Estimates, from a fitted model

compound | ML-estimated bandgap [eV]
Li1.8Na0.2CO3: 6.81
KB2Se6 [Immm, no. 71]: 2.26
CsV3PCl3O12: 2.18
K5YS4: 3.04
Ca4Sb3S8Cl: 1.96
Gd2FeMnO6: 1.25
Y1.85In0.15O3: 5.53
Ba2.7Sr0.3Ga3N5: 2.23
LiAlS2 [I-42d, no. 122]: 4.78
P0.3Sb1.7O3: 3.58
CdFe2Se4 [I-4]: 0.64
Rb2SeI6: 1.27
Mg3Sb1.2P0.8: 0.81
NdLaW2O9: 3.98
Cu0.93Ti0.07O: 1.60
K4As3Pd3S12: 1.68
Ba2Sb2O7: 3.83
NiBi(PSe3)2: 1.10
CeO4Ti: 2.91
Co(NCO)2: 3.86
Sr7Zn2Cd3As8: 1.01
Bi2C3I18: 1.91
KNd3Sn2O9: 4.57
LiTl2BiPt2F14: 2.67
K2AgBi0.46Sb0.54Br6: 2.16
BaCu2Ge0.52Sn0.48Se4: 1.64
Ho2HfS4.8Se0.2: 1.63
Co2.9Ni0.1O4: 1.46
Ga0.94Hg0.06Sb0.9Te0.1: 0.65
GeIn2Se6Sr: 2.05
In0.54Ga0.46As: 0.75
As2CoTe2O10: 3.26